Estimates from a network trained on simulations for real and hypothetical materials:

ML-r²SCAN run on amorphous Hf60Nb18Ta18Al4 oxide (remark: a learned potential made the glass) finished: static k value = 19.1